crystal  method  γ$_{int}$ [J/m²]
VB on Si(001), with segregated Cl  ML-DFT (r2SCAN)  1.96
film of Er$_{2}$Pt on ZnSe (110)  ML-DFT (r2SCAN)  -1.44
film of Ag$_{3}$Sn on AlGaN$_{2}$ (000-1)  ML-DFT (r2SCAN)  1.79
film of Ca$_{5}$Ag$_{3}$ on GaN (0001)  ML-DFT (r2SCAN)  0.83
film of Ni$_{2}$Si on AlP (110)  ML-DFT (r2SCAN)  1.43
NbCrN on AlGaSb2(110)  ML-DFT (r2SCAN)  0.48
film of TiNi$_{2}$Ga on SiGe (110)  ML-DFT (r2SCAN)  0.53
film of NbSn$_{2}$ on α-Ga$_{2}$O$_{3}$ (0001)  ML-DFT (r2SCAN)  0.39